Learned estimates of DFT results (not first-principles results):

We ran ML-r2SCAN+rVV10 on glassy Ga9Sb19Se72 (remark: a learned potential made the glass) and found that its dens. is 4.86 g/cm³.

When a (211)-oriented Pb15CaTe16 surface [Im-3m] is calculated with ML-r2SCAN, the E_surf is 0.31 J/m2.

We ran ML-HSE06 on ordered TiTe1.5Se0.5 [P-3m1] and found that its estimated electronic band gap is 0.00 eV.

When the (111) surface of Hf2TaRe3 [P4332] is calculated with ML-r2SCAN, the electron work function is 3.53 eV.